At the ML-r2SCAN+rVV10 level, F-43m InP(100) on Pm-3m TlCl(110), fit 3 (remark: this method failed a lab check) shows a work of separation of 0.57 J/m^2.